Approximate values: calculated results with some random noise added.

The approximate r2SCAN result for the activation barrier for 3D migration (upper bound) of Mn interstitial migration in rutile titania (3+ charge state, unpaired electrons: 4) is about 0.8 eV.
For Cu interstitial migration in rutile stannic oxide (2+ charge state, unpaired electrons: 1), approximate r2SCAN gives the activation barrier for 3D migration (upper bound) as about 1.56 eV.
For Ca migration by the interstitial mechanism in HfO2 (Pca21, polar orthorhombic, charge +2) (remark: r2SCAN's barrier changed by +0.47 eV from the smaller supercell to the larger, so it may not be converged in the cell's size), the approximate r2SCAN Em in the (0 1 0) plane (upper bound) is about 2.2 eV.
[approximate r2SCAN] The activation barrier for 3D migration (upper bound) for He interstitial migration in rutile titania (neutral charge state) is about 1.42 eV.
The approximate r2SCAN activation barrier for 3D migration (upper bound) for Mo interstitial migration in zircon-type ZrSiO4 (2+ charge state, unpaired electrons: 2) is about 3.6 eV.
